| Formula | Functional | Remark | ΔE<sub>c</sub> (second layer relative to the first layer) [eV] |
|---|---|---|---|
| interface of In<sub>0.5625</sub>Al<sub>0.1875</sub>Ga<sub>0.25</sub>As with CdTe<sub>0.1875</sub>Se<sub>0.8125</sub>, (001) orientation, at the in-plane lattice constant of GaAs | ML-HSE06 with spin–orbit coupling | this method failed a lab check | -0.3 |